Surrogate-model predictions

ScRh₃(100) (Pm-3m) on top of BaTe₃(001) (P-42₁m) by estimated r2SCAN+rVV10 (remark: this method failed a lab check: work of separation) => interface separation energy 2.5 J m-2